pyrochlore Ho₂Ru₂O₇, neutral holmium vacancy defect (VHo), holmium-rich environment by ML-DFT-r2SCAN → E_f 9.62 eV
orthorhombic Pd₅Ga₂ in Ibam, neutral palladium vacancy defect (VPd), palladium-rich environment by ML-DFT-r2SCAN → E_f 1.12 eV